A fitted model's guesses for materials that may not exist:

compound & space group & case & functional & remark & result \\
\hline
TiTaPt2 & No. 123 & - & ML-r2SCAN & - & interband ε2 (0.5 eV) 30.3 \\
niobium dioxide fluoride & No. 84 & - & ML-r²SCAN shifted to the HSE06 gap & - & Abbe number 22.7 \\
Ta5GaSi2 & I4/mcm & - & ML-r2SCAN & - & least unscreened plasma energy over polarisations 2.59 eV \\
SrZnCu2Ag2GeS6 & No. 31 & Zn antisite on the Ag site & ML-HSE06 & further charges may be stable & transition level below conduction band (+1/0) 0.09 eV \\